Machine-learning estimates for possibly hypothetical materials (not first-principles results):

With ML-r2SCAN+rVV10, we obtain for SiS₄ in C2 an estimated bandgap of 2.34 eV.
Calculations on Ba2MgP2 in Cm with ML-r2SCAN and r2SCAN+rVV10 yield a static dielectric constant ε_0 of 17.1.
With ML-HSE06, we obtain for Bi₄V₂O₁₁(201) surface in P1̄ (from the bulk band edges) an ionization potential (IP) of 7.07 eV.
Calculations on RaPdF₆ in R3̄m with ML-r²SCAN yield an electron effective mass of 2.77 m_0.